Estimates, from a fitted model

# ML-estimated band gap [electron-volts]; ML-estimated dielectric constant; ML-estimated shear modulus [GPa]; ML-estimated Debye temperature [K]; ML-estimated total thermal conductivity [W/(m K)]
N$_4$ZnSbO$_6$ 3.38 5.3 12.8 252 2.23
FeCl$_{1.97}$Br$_{0.03}$ 3.78 5.7 13.7 224 2.49
cerium niobium oxide CeNbO$_3$ 0.99 23 77 441 4.59
indium tin sulfide In$_{0.08}$Sn$_{0.92}$S 1.09 40 18.9 218 0.88
Nd$_2$Ho$_6$Sb$_2$Te$_3$O$_{18}$ 2.80 16 48.0 333 1.19
zinc aluminum indium oxide ZnAlInO$_4$ 3.98 10 75 532 10.4
praseodymium zirconium titanium oxide Pr$_2$Zr$_{1.2}$Ti$_{0.8}$O$_7$ 3.60 37 85 498 1.48
NdHSe 1.93 18 53 321 3.23